compound; theory; remark; result
interface of NaTaxSb1−xO3 (x = 0.25) with KNbO3 on La0.5Y0.5Ga0.25Sc0.75O3(001); an ML model of a dielectric-dependent hybrid with spin–orbit coupling; this method failed a lab check; CBO (KNbO3 relative to NaTa0.25Sb0.75O3) -0.41 eV
AgNbO3/Ca0.5Pb0.5SnO3 on LSAT(001); an ML model of a dielectric-dependent hybrid with spin–orbit coupling; this method failed a lab check; CBO (Ca0.5Pb0.5SnO3 relative to AgNbO3) 1.49 eV
Na0.5Ag0.5TaO3/KTaO3 on LaAlO3(001); an ML model of a dielectric-dependent hybrid with spin–orbit coupling; this method failed a lab check; CBO (KTaO3 relative to Na0.5Ag0.5TaO3) -0.31 eV
SrZr0.5Ti0.5O3/BiYO3 on SrZr0.5Hf0.5O3(001); an ML model of a dielectric-dependent hybrid with spin–orbit coupling; this method failed a lab check; CBO (BiYO3 relative to SrZr0.5Ti0.5O3) 0.28 eV
YInO3/NaNbO3 on SrTiO3(001); an ML model of a dielectric-dependent hybrid with spin–orbit coupling; this method failed a lab check; CBO (NaNbO3 relative to YInO3) -1.84 eV
interface of β-(AlxIn1−x)2O3 (x = 0.75) with β-AlInxGa1−xO3 (x = 0.25) on β-Al0.75In0.25GaO3(010); an ML model of a dielectric-dependent hybrid with spin–orbit coupling; this method failed a lab check; CBO (β-AlIn0.25Ga0.75O3 relative to β-Al1.5In0.5O3) -0.19 eV
interface of β-Al0.25In0.5Ga1.25O3 with β-Al1.25In0.25Ga0.5O3 on β-Al1.25Ga0.75O3(−201); an ML model of a dielectric-dependent hybrid with spin–orbit coupling; this method failed a lab check; CBO (β-Al1.25In0.25Ga0.5O3 relative to β-Al0.25In0.5Ga1.25O3) 0.91 eV
interface of SrxCa1−xSnO3 (x = 0.5) with YScxIn1−xO3 (x = 0.5) on PrScO3(001); an ML model of a dielectric-dependent hybrid with spin–orbit coupling; this method failed a lab check; CBO (YSc0.5In0.5O3 relative to Sr0.5Ca0.5SnO3) 2.55 eV
KNbO3/La0.5Y0.5ScO3 on SrZr0.25Ti0.75O3(001); an ML model of a dielectric-dependent hybrid with spin–orbit coupling; this method failed a lab check; CBO (La0.5Y0.5ScO3 relative to KNbO3) 3.40 eV
interface of LaScO3 with LaAlxSc1−xO3 (x = 0.5) on CaZrO3(001); an ML model of a dielectric-dependent hybrid with spin–orbit coupling; this method failed a lab check; CBO (LaAl0.5Sc0.5O3 relative to LaScO3) 0.06 eV
interface of NaTaO3 with CaSnO3 on NaNbO3(001); an ML model of a dielectric-dependent hybrid with spin–orbit coupling; this method failed a lab check; CBO (CaSnO3 relative to NaTaO3) 0.40 eV
interface of BaTiO3 with NaSbO3 on PbSnO3(001); an ML model of a dielectric-dependent hybrid with spin–orbit coupling; this method failed a lab check; CBO (NaSbO3 relative to BaTiO3) -1.22 eV
interface of BaTiO3 with BaxPb1−xTiO3 (x = 0.5) on Sr0.5Pb0.5Sn0.5Ti0.5O3(001); an ML model of a dielectric-dependent hybrid with spin–orbit coupling; this method failed a lab check; CBO (Ba0.5Pb0.5TiO3 relative to BaTiO3) -0.04 eV
interface of β-Al1.25In0.5Ga0.25O3 with β-AlInxGa1−xO3 (x = 0.25) on β-In0.5Ga1.5O3(010); an ML model of a dielectric-dependent hybrid with spin–orbit coupling; this method failed a lab check; CBO (β-AlIn0.25Ga0.75O3 relative to β-Al1.25In0.5Ga0.25O3) 0.12 eV
interface of PbTiO3 with AgTaO3 on NaSbO3(001); an ML model of a dielectric-dependent hybrid with spin–orbit coupling; this method failed a lab check; CBO (AgTaO3 relative to PbTiO3) 0.32 eV
interface of β-Al1.5In0.25Ga0.25O3 with β-AlGaO3 on β-Al1.5In0.25Ga0.25O3(−201); an ML model of a dielectric-dependent hybrid with spin–orbit coupling; this method failed a lab check; CBO (β-AlGaO3 relative to β-Al1.5In0.25Ga0.25O3) -0.15 eV